# Learned estimates of DFT results for known or invented materials (not calculations)

Task: estimate the ML-r²SCAN shifted to the HSE06 gap result for tetragonal Al3Tl8F18 in P4/mmm.
Answer: direct optical absorption coefficient α at λ = 589 nm 0 per μm

Q: What does ML-r²SCAN shifted to the HSE06 gap give for rhombohedral Sr7ZrGe6O21 in R-3?
A: The direct optical absorption coefficient α at λ = 589 nm is 0 per μm.

Q: What does ML-r²SCAN+rVV10 shifted to the HSE06 gap give for BiTeCl in P3m1?
A: The direct optical absorption coefficient α at λ = 589 nm is 1 per μm.

Task: estimate the ML-r²SCAN shifted to the HSE06 gap result for monoclinic Y2ZnPtO6 in P2_1/c.
Answer: direct optical absorption coefficient α at λ = 589 nm 0 per μm

Q: What does ML-r²SCAN+U shifted to the HSE06 gap give for orthorhombic CsMgInF6 in Imma?
A: The direct optical absorption coefficient α at λ = 589 nm is 0 per μm.

Task: estimate the ML-r²SCAN+rVV10 shifted to the HSE06 gap result for monoclinic Tl2RuBr4F2 in C2/m.
Answer: direct optical absorption coefficient α at λ = 589 nm 1 per μm

Q: What does ML-r²SCAN+rVV10 shifted to the HSE06 gap give for triclinic C9H16B10Ag2 in P-1?
A: The direct optical absorption coefficient α at λ = 589 nm is 0 per μm.

Q: What does ML-r²SCAN+U shifted to the HSE06 gap give for triclinic GeMoF6 in P-1?
A: The direct optical absorption coefficient α at λ = 589 nm is 0 per μm.

Task: estimate the ML-r²SCAN+U shifted to the HSE06 gap result for monoclinic Mn3(AsO4)2(OH)2 in P2_1/c.
Answer: direct optical absorption coefficient α at λ = 589 nm 0 per μm

Task: estimate the ML-r²SCAN+rVV10 shifted to the HSE06 gap result for monoclinic CsRbGeI4 in P2_1/m.
Answer: direct optical absorption coefficient α at λ = 589 nm 0 per μm

Q: What does ML-r²SCAN shifted to the HSE06 gap give for Na4BiInO6 in C2?
A: The direct optical absorption coefficient α at λ = 589 nm is 0 per μm.

Q: What does ML-r²SCAN shifted to the HSE06 gap give for cubic HgRh2Se4 in Fd-3m?
A: The direct optical absorption coefficient α at λ = 589 nm is 31 per μm.

Q: What does ML-r²SCAN shifted to the HSE06 gap give for CsRb3Li4Ti8O20 in P-1?
A: The direct optical absorption coefficient α at λ = 589 nm is 0 per μm.

Task: estimate the ML-r²SCAN+rVV10 shifted to the HSE06 gap result for orthorhombic GaSiAsO5 in Cmcm.
Answer: direct optical absorption coefficient α at λ = 589 nm 0 per μm

Task: estimate the ML-r²SCAN shifted to the HSE06 gap + SOC result for K2NaLi2I5 in C2/m.
Answer: direct optical absorption coefficient α at λ = 589 nm 0 per μm

Task: estimate the ML-r²SCAN+rVV10 shifted to the HSE06 gap result for C14H18Cl2N2Pd in P-1.
Answer: direct optical absorption coefficient α at λ = 589 nm 0 per μm

Q: What does ML-r²SCAN+U shifted to the HSE06 gap give for triclinic Ca5Y7Al16Se2Si2O48 in P1?
A: The direct optical absorption coefficient α at λ = 589 nm is 0 per μm.

Q: What does ML-r²SCAN+rVV10 shifted to the HSE06 gap give for As4Se4 in C2/c?
A: The direct optical absorption coefficient α at λ = 589 nm is 2 per μm.

Q: What does ML-r²SCAN shifted to the HSE06 gap give for orthorhombic K3NaLi2Br6O18 in Imm2?
A: The direct optical absorption coefficient α at λ = 589 nm is 0 per μm.

Task: estimate the ML-r²SCAN+rVV10 shifted to the HSE06 gap result for monoclinic AsSb3S6 in P2_1/m.
Answer: direct optical absorption coefficient α at λ = 589 nm 12 per μm

Q: What does ML-r²SCAN shifted to the HSE06 gap give for orthorhombic lithium rubidium sulphate in Pnma?
A: The direct optical absorption coefficient α at λ = 589 nm is 0 per μm.

Task: estimate the ML-r²SCAN+rVV10 shifted to the HSE06 gap result for orthorhombic Sc2S2FCl in Pmm2.
Answer: direct optical absorption coefficient α at λ = 589 nm 0 per μm

Task: estimate the ML-r²SCAN shifted to the HSE06 gap result for RbCaAlBr6 in Imma.
Answer: direct optical absorption coefficient α at λ = 589 nm 0 per μm

Task: estimate the ML-r²SCAN+rVV10 shifted to the HSE06 gap result for C18H12N2O4Sr in P-1.
Answer: direct optical absorption coefficient α at λ = 589 nm 0 per μm